| Formula | Symmetry | System | Functional | Remark | Result |
|---|---|---|---|---|---|
| orthorhombic GaMgCu2Y | Imm2 | - | ML-DFT-r2SCAN | - | modulus of elasticity in shear 27.5 GPa |
| PtBi contact on Si(001), with W segregation | - | - | ML-r2SCAN with HSE06 band edges | this method failed a lab check | barrier height Φ_Bn 0.67 eV |
| monoclinic BiLaRb2Se4 | P2/m | Se_i, in the growth that favours it most | ML-r2SCAN with HSE06 band edges | further charges may be stable | formation energy (E_F = E_g/2) 1.21 eV |
| BiRhF6 | R-3 | - | ML-r2SCAN+U and HSE06 | - | electronic contribution to the dielectric constant 3.00 |